Machine-learning estimates, not calculations

C-type Sc2O3, Te_O-Cr_i complex by ML-predicted HSE06 -> binding energy (positive if they attract) (Te_O(0) + Cr_i(0) → Te_O–Cr_i(0)) 0.61 eV
silicon, chromium atom at an interstitial site next to interstitial silicon by surrogate HSE06 -> neutral binding energy 2.28 eV
wurtzite BeO, interstitial La atoms, q = +3 by ML-r2SCAN -> long-range migration barrier 2.61 eV
h-BN (P63/mmc), tin atom occupying a boron site beside boron on the nitrogen site by ML-estimated HSE06 -> energy released by the reaction B_N(-1) + Sn_B(0) → B_N–Sn_B(-1) 3.4 eV
zincblende silicon carbide, carbon-site barium adjacent to interstitial vanadium by ML-estimated HSE06 (remark: shallow levels aren't counted) -> donor level (+/0) above Ev 1.83 eV
germanium, complex of an extra, interstitial Cu atom and a Li atom at an interstitial site by ML-estimated HSE06 -> binding energy (positive if they attract) (Fermi level at the valence band's top) -0.13 eV
zinc-blende InP, mobile interstitial Ge carrying total charge +4 by surrogate HSE06 -> diffusion barrier 2.01 eV
monoclinic HfO2 (P21/c), Li_i interstitial beside Re in place of one Hf atom by ML-predicted HSE06 (remark: shallow levels aren't counted) -> thermodynamic charge transition level (+1/0) from the valence band 4.45 eV
monoclinic ZrO2, 1NN complex of C substituting for O with the In_Zr substitutional defect by ML-estimated HSE06 (remark: shallow levels aren't counted) -> transition level above valence band (0/-3) 3.24 eV
anatase TiO2 (I41/amd), nearest-neighbour pair of one Al atom in place of a host Ti atom and a single P atom replacing Ti by ML-estimated HSE06 -> neutral complex dissociation energy 3.24 eV
α-GaN, B on Ga's site next to interstitial Ni by ML-estimated HSE06 (remark: shallow levels aren't counted) -> +2/+1 thermodynamic level (from VBM) 1.06 eV
cubic In2O3, N on O's site next to S on O's site by estimated HSE06 -> binding energy (attraction positive) for N_O(-1) + S_O(0) → N_O–S_O(-1) 0.15 eV
HfZrO4 (Pc), nearest-neighbor pair of boron in place of one zirconium atom and an aluminum atom occupying a hafnium site, an ordered alloy by ML-HSE06 (remark: shallow levels aren't counted) -> +1/0 level, VBM-referenced 0.81 eV
alpha-Al2O3, complex of Sr on the Al site and Y substituting for Al by ML-predicted HSE06 (remark: shallow levels aren't counted) -> 0/-1 thermodynamic level (from VBM) 1.3 eV
CaF2 (Fm-3m), Ge_Ca-Sc_Ca complex by estimated HSE06 -> binding energy, neutral complex from neutral partners 1 eV
InGaZnO4 (P2/m), nearest-neighbor pair of Na substituting for Ga and N at an O site, an ordered alloy by ML-predicted HSE06 (remark: shallow levels aren't counted) -> transition level above valence band (+3/+2) 1.11 eV
wurtzite AlN, C on Al's site next to a vacancy of Al by ML-estimated HSE06 (remark: shallow levels aren't counted) -> distance of the +2/+1 level below the conduction band 5.06 eV
β-Ga2O3, Be on Ga's site next to Na on Ga's site by ML-predicted HSE06 -> energy gain upon Be_Ga(0) + Na_Ga(0) → Be_Ga–Na_Ga(0) 1.1 eV
Si2N2O, +4 state of the Ti interstitial, orthorhombic by surrogate r2SCAN -> migration enthalpy 1.18 eV
α-quartz SiO2, strontium atom occupying a silicon site paired with a silicon interstitial by estimated HSE06 (remark: shallow levels aren't counted) -> E(0/-1) − E_VBM 5.32 eV
cuprite Cu2O, Na-on-Cu substitution in the first coordination shell of one C atom in place of a host O atom by ML-predicted HSE06 -> binding energy for E_F pinned at the conduction band's bottom -0.4 eV
GaP (F-43m), Au migration by the interstitial mechanism, zinc-blende, charge +1 by ML-estimated r2SCAN -> hopping barrier for long-range diffusion 0.51 eV
hexagonal La2O3, C-on-La substitution as a nearest neighbour of substitutional C on the La site by ML-HSE06 (remark: shallow levels aren't counted) -> ε(+3/+2) − E_V 0.75 eV
In0.5Ga0.5As, with In and Ga in alternate (001) planes (the real alloy is mostly random), Ti at a site normally held by Ga immediately neighbouring the Sr-on-Ga substitution by ML-predicted HSE06 -> binding energy for all-neutral constituents 0.95 eV